Estimated by a model fitted to DFT

When K(110) bonded to niobium monoxide-type NbO(110) is calculated with estimated r2SCAN+rVV10 (remark: this method has passed no lab check, and failed one on pairs that react), the W_sep is 0.91 J m-2.
We ran estimated r2SCAN+rVV10 on In(101) on BaMoO3(111) and found that its W_sep is 1.98 J m-2.
We ran estimated r2SCAN+rVV10 on PdCu3(100) on LuIr2(100) and found that its W_sep is 4.01 J m-2.
We ran estimated r2SCAN+rVV10 on UO3(100) on KErS2(10-14) and found that its W_sep is 0.72 J m-2.